Surrogate-model predictions

1. 4H-CSi, N–Se complex ($\mathrm{N_{Si}}$–$\mathrm{Se_{Si}}$): ML-estimated hybrid DFT (HSE06) (remark: shallow levels aren't counted) ε(3+/2+) − E$_v$ 0.82 eV
2. Ge-I, Sb–C complex ($\mathrm{Sb_{Ge}}$–$\mathrm{C_{i}}$): ML-predicted hybrid DFT (HSE06) (remark: shallow levels aren't counted) ε(0/−) − E$_v$ 0.67 eV